# Predictions of a model fitted to DFT for materials that may not exist

ML-r²SCAN predicts that BaPd2Zn9 (#141) has a ρλ of 18 ×10⁻¹⁶ Ω m².

ML-r²SCAN predicts that CuZrAl2 (#65) has an average interband ε₂ between 800 and 2500 nm of 28.

ML-r²SCAN predicts that Y5IrNi4 (#123) has a T_lum (film thickness 10 nm) of 43 %.

ML-r²SCAN predicts that Hf2CoMg (#19) has an Im ε_inter at ħω = 0.5 eV of 63.